{"formula": "Rb₃VF₆", "sg": "Cmcm", "xc": "ML-r²SCAN+U+rVV10", "m_e*[001] [m_e]": 22.9}
{"formula": "Sr₂Mg₁₉AgPt₃Au₁₅", "sg": "Pm", "xc": "ML-DFT-r2SCAN", "elastic constant C12 [GPa]": 63}
{"formula": "Mo₃Zr₂Ag", "sg": "P4/mmm", "xc": "ML-DFT-r2SCAN", "elastic constant C13 [GPa]": 111}
{"formula": "Mg2Zn", "sg": "Fd-3m", "xc": "ML-DFT-r2SCAN", "DOS at the Fermi level [per eV per atom]": 0.301}